Calculated results with some random noise added

Crystal, Symmetry, System, Functional, Remark, Result
InGaAs2, P-4m2, "Pt migration by the interstitial mechanism, ordered zinc-blende, charge +1, unpaired electrons: 1", approximate r2SCAN meta-GGA, "The search reached its limit of time before it had tried every likely hop, so a lower path is likelier than usual", migration energy along at least the [1 -1 0] direction 1.15 eV
Al2O3, R-3c, "migration of the Pd interstitial, corundum, net charge 0", approximate r2SCAN meta-GGA, -, E_mig within the (0 0 1) plane 1.6 eV
ZrN, Fm-3m, "Ti–vacancy pair moving on the Zr sublattice, rock-salt", approximate r2SCAN meta-GGA, "The lowest form has the vacancy as far from the guest as the definition allows, so they may repel, and be kept together only by the definition", migration barrier in all three dimensions 3.37 eV
Cu2O, Pn-3m, "Al migration by the interstitial mechanism, cuprite, charge +1", approximate HSE06 hybrid DFT, "The r2SCAN search in the smaller supercell gave a path whose top lies 0.6 eV above this path's highest saddle in that same cell; r2SCAN's barrier changed by +0.35 eV from the smaller supercell to the larger, so it may not be converged in the cell's size; In r2SCAN a form with the displaced host atom further from the guest, or the host further rearranged, lies up to 0.2 eV below the lowest compact form", migration barrier in all three dimensions 0.68 eV
Y2O3, Ia-3, "migration of the Co interstitial, bixbyite, singly positive, unpaired electrons: 2", approximate r2SCAN meta-GGA, -, migration barrier in all three dimensions 0.92 eV
ZnS, F-43m, "migration of the La interstitial, zinc-blende, triply positive", approximate r2SCAN meta-GGA, -, migration barrier in all three dimensions 0.82 eV
HfO2, P21/c, "Ti–vacancy pair moving on the Hf sublattice, monoclinic, net charge -4", approximate r2SCAN meta-GGA, -, [0 0 1] migration barrier 3 eV
TaLiO3, R3c, "migration of the P interstitial, rhombohedral, triply positive", approximate r2SCAN meta-GGA, -, E_mig within the (0 0 1) plane 3.87 eV
SiGe, F-43m, "migration of the Zn interstitial, ordered zinc-blende, doubly positive", approximate HSE06 hybrid DFT, -, migration barrier in all three dimensions 0.43 eV
Si3N4, P63/m, "migration of the Br interstitial, β-phase, singly positive", approximate r2SCAN meta-GGA, -, [0 0 1] migration barrier 0.28 eV
SnO, P4/nmm, "migration of the F interstitial, tetragonal, singly negative", approximate r2SCAN meta-GGA, -, E_mig within the (0 0 1) plane 0.07 eV
ZnSe, -, "migration of the Ge interstitial, net charge 0", approximate r2SCAN meta-GGA, -, migration barrier in all three dimensions 1 eV